To the reader: each result here is what a machine-learned model estimates the named functional would give, not a calculation or measurement. Some random noise has been added.

Note on P substituting for Ge located at the Ge(110)/TiSi boundary (remark: an idealized interface): best-site segregation energy with ML-r2SCAN is -2.5 eV.
The value we adopt for the ML-r2SCAN interface segregation energy (referenced to the dopant inside the semiconductor, negative if the best interface site attracts it) of Hf5Ge3 on Si(111) with substitutional Te at the interface (remark: an idealized interface) is -1.9 eV.
For the segregation energy (minimum dopant energy over interface sites minus its energy within the semiconductor) for substitutional Zn at the interface of LaIr2 on SiGe(100) (remark: an idealized interface), the ML-r2SCAN value is -1.0 eV.
System: P substituting for Ge placed at the Ir-on-Ge(100) interface (remark: an idealized interface); functional: ML-r2SCAN; interface segregation energy (referenced to the dopant inside the semiconductor, negative if the best interface site attracts it): -1.1 eV.
Evaluating the segregation energy per dopant atom for interstitial vanadium at the interface of NiGe on SiGe(110) (remark: an idealized interface) with ML-r2SCAN gives -1.8 eV.
Our ML-r2SCAN estimate of the dopant segregation energy (positive if the dopant prefers the semiconductor interior to every interface site) for W at an interstitial site placed at the Y3Si5-on-SiGe(100) interface (remark: an idealized interface) is about -1.7 eV.
Using ML-r2SCAN, we find that the segregation energy per dopant atom for the As_Ge substitutional defect at the interface of Pt2Ge on Ge(100) (remark: an idealized interface) is about -1.2 eV.
The best-site segregation energy that ML-r2SCAN assigns to one Cr atom in an interstitial position at the boundary between Ge(110) and a film of Zr5Si3 (remark: an idealized interface) is -2.60 eV.
If ML-r2SCAN is used for As on the Si sublattice at the plane of contact between a-TiO2 and Si(100) (remark: an idealized interface; a learned potential made the glass), the resulting segregation energy (minimum dopant energy over interface sites minus its energy within the semiconductor) is -0.6 eV.
For an interstitial Na atom at the junction of Pb (fcc) and Si(100) (remark: an idealized interface), the ML-r2SCAN segregation energy (negative when the best interface site is more stable than a site inside the semiconductor) is -2.3 eV.
The table lists the ML-r2SCAN segregation energy for Bi on a host lattice site at the interface of Si(100) with an overlayer of PtZn (remark: an idealized interface) as -1.6 eV.
ML-r2SCAN predicts the interfacial segregation energy (energy at the preferred interface site, taking the semiconductor interior as zero) for a single Al interstitial at the boundary between SiGe3(001) and a film of a-Hf0.7Ga0.3O1.85 (remark: an idealized interface; a learned potential made the glass) to be -5.2 eV.
Within the ML-r2SCAN approximation, the interfacial dopant segregation energy for the Al_Si substitutional defect in the interfacial region of LaPd3 (relaxed from COD 1523422)/SiGe(100) (remark: an idealized interface) takes the value -0.96 eV.
Entry for interstitial Mn at the interface that Ge(100) forms with SrSi (remark: an idealized interface): ML-r2SCAN best-site segregation energy = -2.05 eV.
